Learned estimates of DFT results for possibly hypothetical materials:

ML-r2SCAN with HSE06's shift run on melt-quenched amorphous Ag–Al–Sb (65 at.% Ag, 27 at.% Al and 8 at.% Sb) (remark: a learned potential made the glass; this method failed a lab check) finished: predicted optical gap E_opt from Tauc extrapolation = 1.96 eV
ML-r2SCAN run on Sc₃HfAg₄ (space group P4/mmm) finished: E_f = -0.18 eV atom⁻¹